ML estimates for real and hypothetical materials (not first-principles results):

With ML-DFT-HSE06, we obtain for Mg2Cd4Sn3 (Fm-3m) a net magnetization of 0.000 μ_B/atom.